Estimated by a model fitted to DFT

1. P6_3/mmc ZrNi3 (10-11)/Pm-3m ErMg (100) junction: estimated r2SCAN+rVV10 interface separation energy 3.85 J/m2